Estimates from a network trained on simulations for materials that may not exist.

| formula | functional | remark | conduction-band offset ΔE$_{c}$ (barrier for electrons) [eV] |
|---|---|---|---|
| amorphous Sc0.9La0.1O0.91N0.39 on 4H-SiC | ML-r2SCAN with hybrid band edges | a learned potential made the glass; this method failed a lab check | 0.03 |
| amorphous Ca$_{2}$La$_{2}$O$_{5}$/SiGe interface | ML-r2SCAN with hybrid band edges | a learned potential made the glass; this method failed a lab check | 1.87 |